Crystal; Space group; Case; Method; Remark; Result
LaGaO3 (lanthanum gallium oxide); Cmcm; (310) surface, from the bulk band edges; ML-r2SCAN; -; ionization potential (IP) 6.40 eV
amorphous SiO2/HfO2 with an oxide layer of Th; -; -; ML-r2SCAN; "a learned potential made the glass; this method failed a lab check; the HfO2 is largely crystalline"; Vth shift -0.413 V
B2CdO6Sr2; C2/m; -; ML-r2SCAN; -; predicted energy gap 3.81 eV
TiRu2P3; P212121; -; ML-r2SCAN+rVV10; -; shear modulus of elasticity 96 GPa
KLaCu2As2 (potassium lanthanum copper arsenide); P-3m1; Cu_K + K_Cu antisite pair, charge: 0; ML-r2SCAN; -; close anti-site pair energy 3.26 eV
Al0.875Ga0.125Sb/In0.25Ga0.75Sb on Al0.1875Ga0.8125Sb(001); -; -; ML-HSE06+SOC; this method failed a lab check; conduction band discontinuity ΔEc (positive if higher in the second layer) -0.58 eV
SiZrOxNy glass (Si:Zr = 72:28, O:N = 52:48); -; -; ML-r2SCAN; a learned potential made the glass; static dielectric constant ε0 10.8
amorphous La69B31 oxide; -; -; ML-r2SCAN+rVV10; a learned potential made the glass; formation energy per atom -3.47 eV per atom
PbSn on amorphous ZrO2 with 2 O/nm² between them; -; -; ML-r2SCAN; "a learned potential made the glass; this method failed a lab check"; gate electrode EWF 4.44 eV
Nb3Pa3S5Te10; P31m; -; ML-HSE06; -; formation energy from the elements -0.98 eV per atom
HfZr3C2 (hafnium zirconium carbide); R-3m; (10-17) surface; ML-r2SCAN; -; E_ads(S) from r2SCAN -3.88 eV
Ca3MoO5 (calcium molybdenum oxide); P21; -; ML-r2SCAN; -; K0 123 GPa
(302) C4H16Br4N2O2S surface; P21/c; from the bulk band edges; ML-r2SCAN+rVV10; -; ionization potential (IP) 6.21 eV
intermetallic Sr2Ni3Ti; P4132; -; ML-r2SCAN; -; predicted energy gap 0.00 eV
RbPt2S3 (rubidium platinum sulfide); R-3m; point defect As_S; ML-r2SCAN with HSE06 band edges; further charges may be stable; (+/0) CTL above the VBM 0.55 eV
cubic YN (100)/tetragonal MgSiAs2 (001) heterointerface; -; -; ML-r2SCAN+rVV10 with HSE06 band edges; -; valence band discontinuity ΔEv (positive if higher in the film) -0.21 eV
CaScRbCl6 (calcium scandium rubidium chloride); P21; -; ML-r2SCAN+rVV10; -; effective mass of holes 9.2 m_0
(131) AsO4Ta surface; C2/m; -; ML-r2SCAN; -; surface energy γ 0.45 J/m²
Ga3S4 (gallium sulfide); P1; -; ML-r2SCAN+rVV10; -; electron band mass 0.63 m_0
C10H7BrN2O2; P-1; -; ML-r2SCAN+rVV10; -; electron band mass 6.4 m_0
junction between In0.6875Al0.125Ga0.1875P and Al0.4375In0.5625As (substrate: In0.81Al0.19As(001)); -; -; ML-HSE06+SOC; this method failed a lab check; valence band discontinuity ΔEv (positive if higher in the first layer) -0.09 eV
benitoite-type BaO9Si4; -; point defect K_Ba; ML-r2SCAN with HSE06 band edges; further charges may be stable; (0/-) CTL above the VBM 1.26 eV
Pt2ZrSe4 (platinum zirconium selenide); P21/m; -; ML-r2SCAN; -; electrical resistivity at 300 K 79 μΩ-cm
CsIn5S8 (cesium indium sulfide); C2/m; -; ML-r2SCAN; without LO-TO splitting; highest Γ-point phonon frequency 348 cm-1
In3K3O12RhY3; P1; -; ML-r2SCAN; -; K0 106 GPa
Cl12RbSn2Te6Y; P2/m; -; ML-r2SCAN+rVV10; -; effective mass of holes 1.46 m_0
Ge8STe7; R3m; -; ML-r2SCAN+rVV10; -; predicted energy gap 0.48 eV
AgAs2S6TlZn2; I222; -; ML-HSE06; -; high-frequency dielectric constant 6.46
Ca2Sm2O5/4H-SiC stack; -; -; ML-r2SCAN with hybrid band edges; "a learned potential made the glass; this method failed a lab check; 4f levels left out"; conduction-band offset ΔEc (insulator relative to the semiconductor) -0.47 eV
Cs6OS2; P21/c; 300 K; ML-r2SCAN; -; kL (no isotope scattering) 0.38 W/m-K
Re (0001) on top of YVO4 (110); -; -; ML-r2SCAN+rVV10 with HSE06 band edges; -; n-type Schottky barrier height 0.45 eV
monolayer BiOI on NbS2; -; -; ML-r2SCAN+rVV10; -; unrelaxed work of separation W_sep 0.25 J/m²